Surrogate-model predictions

{"compound": "HfO2", "space_group": "Pca21", "system": "lutetium replacing a hafnium atom beside fluorine replacing an oxygen atom", "method": "ML-predicted HSE06", "remark": "shallow levels aren't counted", "E(+1/0) − E_VBM [eV]": 0.4}
{"compound": "diamond cubic Si", "space_group": "Fd-3m", "system": "complex formed by a vanadium interstitial defect and B at a substitutional site", "method": "ML-estimated DFT-HSE06", "remark": "shallow levels aren't counted", "trap level Et − Ev (1+/0) [eV]": 0.83}
{"compound": "c-BN", "system": "C_B-P_N pair", "method": "ML-predicted HSE06", "remark": "shallow levels aren't counted", "ε(+1/-1) − E_V [eV]": 4.71}